Surrogate-model predictions for possibly hypothetical materials (not first-principles results):

With ML-r²SCAN with HSE06 band edges, we obtain for V5Si3 on diamond(111) (remark: this method failed a lab check) an n-type Schottky barrier height of 4.0 eV.